Neither calculated nor measured, every value below is a machine-learned model's estimate of what the named method would find. Some random noise has been added.

The ML-hybrid DFT (HSE06) interstitial-to-cluster binding energy for diamond-cubic Ge (Fd-3m) containing ruthenium at an interstitial site attached to the As2V complex (remark: all defects neutral) is 3.0 eV.
The ML-hybrid DFT (HSE06) functional places the incremental interstitial binding energy for molybdenum at an interstitial site trapped by the vacancy-dopant cluster P3V in diamond-cubic Ge (Fd-3m, #227) (remark: all defects neutral) at 4.0 eV.
In ML-hybrid DFT (HSE06), the E_bind for neutral defects (> 0 is attractive) associated with an interstitial Co atom complexed with substitutional Ge in Si (silicon) is about 0.4 eV.
The ML-hybrid DFT (HSE06) pairing energy for neutral defects (positive = bound) for H in an interstitial position neighboring Cr in an interstitial position in Si is 1.28 eV.
Evaluating the binding energy of the complex (positive if bound) for neutral defects for a Zr–Ba defect pair (Zrᵢ–Ba_Ge) in Ge with ML-hybrid DFT (HSE06) gives 2.4 eV.
In the case of Ga on Si's site next to interstitial Ta in zinc-blende SiGe (F-43m, an ordered alloy), the association energy (isolated defects minus complex) for neutral defects from ML-hybrid DFT (HSE06) is 1.6 eV.
For a vanadium dopant on a Ge site paired with a Hf dopant on a Si site in zinc blende Si₀.₅Ge₀.₅ (No. 216, ordered arrangement of the alloy atoms), ML-hybrid DFT (HSE06) gives the binding energy of the complex (neutral pair from neutral constituents, isolated defects minus complex) as 1.8 eV.
ML-hybrid DFT (HSE06) | the manganese-niobium pair (Mnᵢ–Nb_Si) in diamond cubic silicon (Fd3̄m) | pair binding energy (neutral defects, positive if bound) | 1.6 eV
Here the binding energy (positive if they attract) (between neutral defects) for Bi on Ge's site next to interstitial Mo in diamond-cubic Ge (Fd-3m) is given by ML-hybrid DFT (HSE06) as about 0.36 eV.
With exchange and correlation described by ML-hybrid DFT (HSE06), the pairing energy (energy released on pairing) for neutral pair from neutral constituents for gallium at a substitutional site neighboring vanadium at a substitutional site in diamond cubic Si is 1.35 eV.
For the (O_Ge + Sc_i) complex in zinc blende Si0.5Ge0.5 (ordered arrangement of the alloy atoms), we find the ML-hybrid DFT (HSE06) association energy for neutral defects (positive means attraction) to be about 2.4 eV.
